Machine-learning estimates, not calculations

crystal	space group	system	theory	remark	result
4H-carborundum	-	(Au_C–P_C) defect complex	surrogate hybrid DFT (HSE06)	shallow levels aren't counted	Ec − ε(0/1−) 0.97 eV
β-Ga2O3	C2/m	Sb on Ga's site next to interstitial F	surrogate hybrid DFT (HSE06)	shallow levels aren't counted	Ec − ε(2+/1+) 3.83 eV